Machine-learning estimates.

When Ni migration by the interstitial mechanism in Ni2Ge (Pnma) (path: the easiest) is calculated with ML-r2SCAN on a learned potential's paths, the migration barrier is 0.53 eV.
We ran ML-r2SCAN on a learned potential's paths on O vacancy (Va<sub>O</sub>) diffusion in Rb<sub>2</sub>CdO<sub>2</sub> (P-62m, no. 189) (path: the easiest) and found that its migration barrier is 0.75 eV.
We ran ML-r2SCAN on a learned potential's paths on Sr vacancy (Va<sub>Sr</sub>) diffusion in Sr<sub>2</sub>Pd<sub>4</sub>BiSb<sub>3</sub> (P-4m2, no. 115) (path: the easiest) and found that its migration barrier is 2.24 eV.
We ran ML-r2SCAN+U on a learned potential's paths on O vacancy (Va<sub>O</sub>) diffusion in titanium dioxide (P4<sub>2</sub>/mnm, no. 136) (ion charge: -2, path: the easiest) and found that its migration barrier is 1.09 eV.
When B vacancy (Va<sub>B</sub>) diffusion in Nb<sub>6</sub>Ga<sub>3</sub>Ni<sub>15</sub>B<sub>2</sub>C<sub>4</sub> (Fm-3m, no. 225) (path: the easiest) is calculated with ML-r2SCAN on a learned potential's paths, the migration barrier is 2.72 eV.
We ran ML-HSE06 on a learned potential's paths on O vacancy (Va<sub>O</sub>) diffusion in CsTlMo<sub>2</sub>O<sub>8</sub> (P-3m1, no. 164) (ion charge: -2, path: the easiest) and found that its migration barrier is 0.72 eV.
When Ga migration by the vacancy mechanism in GaN (Fm-3m) (charge: 3, path: the easiest) is calculated with ML-HSE06 on a learned potential's paths, the migration barrier is 1.47 eV.
When O<sub>i</sub> migration in Be<sub>4</sub>Sb<sub>4</sub>Te<sub>3</sub>O<sub>20</sub> (Cm, no. 8) (ion charge: 2, path: the easiest) is calculated with ML-r2SCAN on a learned potential's paths, the migration barrier is 1.23 eV.